These calculated values have been blurred a little, so none is exact.

Within approximate DFT-HSE06, the pairing energy for neutral defects (positive if bound) for the As–N complex (As<sub>Si</sub>–N<sub>Si</sub>) in diamond cubic silicon comes to 1.17 eV.
The approximate DFT-HSE06 data give the pairing energy for neutral defects (positive if bound) for Ca on Y's site next to N on O's site in cubic Y2O3 (Ia-3) as 1.1 eV.
The short answer is that the approximate DFT-HSE06 pairing energy for neutral defects (positive if bound) for the Ge–Sc complex (Ge<sub>Zr</sub>–Sc<sub>Zr</sub>) in monoclinic zirconia is 0.68 eV.
Our approximate DFT-HSE06 estimate of the pairing energy for neutral defects (positive if bound) for the N–O complex (N<sub>B</sub>–O<sub>N</sub>) in hexagonal boron nitride is 3.5 eV.
Density functional theory with approximate DFT-HSE06 puts the pairing energy for neutral defects (positive if bound) for the Ga–Ga complex (Ga<sub>Ge</sub>–Ga<sub>Ge</sub>) in rutile germanium dioxide (P4<sub>2</sub>/mnm) at about 0.3 eV.
[approximate DFT-HSE06] The pairing energy for neutral defects (positive if bound) for the Ga–Sn complex (Ga<sub>As</sub>–Sn<sub>Ga</sub>) in ZB gallium arsenide (remark: Ga_As–Sn_Ga(0) can rearrange into a lower defect) is about 1.94 eV.
We report the approximate DFT-HSE06 pairing energy for neutral defects (positive if bound) for the B–Mg complex (B<sub>C</sub>–Mg<sub>Si</sub>) in 4H-silicon carbide (remark: B_C–Mg_Si can rearrange into a lower defect) as about 1.43 eV.
For a system consisting of the Zn–H complex (Zn<sub>Ga</sub>–H<sub>i</sub>) in monoclinic gallium oxide, the approximate DFT-HSE06 pairing energy for neutral defects (positive if bound) is 3.83 eV.
